Estimates, from a fitted model

For each compound: ML-estimated thermal conductivity k [W/(cm K)]; ML-estimated formation enthalpy [eV/atom]; ML-estimated melting point [K]
Tl0.94Mo3Se0.42S2.58 (P63/m) = 0.018 -0.59 1287
K4Si = 0.009 -0.07 660
SrFNiBiSe3 = 0.0075 -1.3 1139
HoAgSe2 = 0.009 -1.4 1427
VSb4 = 0.055 -0.09 949
Ca2.98Fe0.02Al2Si3O12H0.28 = 0.061 -3.4 1926
LaAl3O2 = 0.10 -2.0 1762
BaSnTe3 = 0.0044 -0.9 1056